These calculated values have been blurred a little, so none is exact.

The approximate DFT-r2SCAN lowest energy found relative to the nearest pair (charge +1, 4.81 Å apart) for F on O's site next to Ge on Zr's site in monoclinic ZrO2 (P21/c) is about 0.22 eV.
Approximate DFT-r2SCAN predicts the lowest energy found relative to the nearest pair (charge 0, 2.72 Å apart) for a nearest-neighbor F_O–Li_Be pair in wurtzite BeO to be about 0.5 eV.
[approximate DFT-r2SCAN] The lowest energy found relative to the nearest pair (charge 0, 4.84 Å apart) for a nearest-neighbor S_As–Zn_Ga pair in CuAu-I ordered GaInAs2 (ordered alloy) is about 0.30 eV.
The short answer is that the approximate DFT-r2SCAN lowest energy found relative to the nearest pair (charge 0, 4.84 Å apart) for a nearest-neighbor S_As–Zn_Ga pair in CuAu-I ordered GaInAs2 (P-4m2, ordered alloy) is 0.24 eV.
The predicted lowest energy found relative to the nearest pair (charge -2, 4.4 Å apart) for a nearest-neighbor Ga_Zr–N_O pair in monoclinic ZrO2 (P21/c), using approximate DFT-r2SCAN, is 0.1 eV.
At the approximate DFT-r2SCAN level, the lowest energy found relative to the nearest pair (charge -4, 4.36 Å apart) for a nearest-neighbor C_O–Mg_Hf pair in monoclinic HfO2 (P21/c) is about -1.04 eV.
System: N on O's site next to a vacancy of O in rhombohedral LaAlO3 (R-3c); functional: approximate DFT-r2SCAN; lowest energy found relative to the nearest pair (charge +1, 4.74 Å apart): about 0.24 eV.
For a nearest-neighbor Al_Zr–Hf_Zr pair in m-ZrO2, we find the approximate DFT-r2SCAN lowest energy found relative to the nearest pair (charge -1, 4.56 Å apart) to be about 0.1 eV.
In the approximate DFT-r2SCAN description of F on O's site next to Mg on Ti's site in rutile TiO2 (P42/mnm) (remark: sensitive to the host's soft mode), the lowest energy found relative to the nearest pair (charge -1, 4.52 Å apart) is about 0.28 eV.
The approximate DFT-r2SCAN number for the lowest energy found relative to the nearest pair (charge -1, 4.75 Å apart) of a nearest-neighbor F_O–Mg_Hf pair in polar orthorhombic HfO2 (Pca21) is 0.48 eV.
In approximate DFT-r2SCAN, the lowest energy found relative to the nearest pair (charge -2, 4.65 Å apart) associated with a nearest-neighbor Al_Si–La_Hf pair in HfSiO4 (I41/amd) (remark: Al_Si–La_Hf can rearrange into a lower defect) is about -0.55 eV.
Based on approximate DFT-r2SCAN, the lowest energy found relative to the nearest pair (charge 0, 4.7 Å apart) for a nearest-neighbor Be_Ga–Se_As pair in zincblende GaAs is estimated at about 0.1 eV.
Within the approximate DFT-r2SCAN approximation, the lowest energy found relative to the nearest pair (charge -3, 3.84 Å apart) for a nearest-neighbor C_O–Y_Hf pair in monoclinic HfO2 (P21/c) takes the value about -0.7 eV.
Approximate DFT-r2SCAN puts the lowest energy found relative to the nearest pair (charge +1, 3.56 Å apart) for Cl on O's site next to Y on Al's site in α-Al2O3 (R-3c) at about 0.59 eV.
The lowest energy found relative to the nearest pair (charge +2, 3.64 Å apart) obtained with approximate DFT-r2SCAN for F on O's site next to Zr on Ga's site in beta-Ga2O3 (C2/m) is about -0.09 eV.
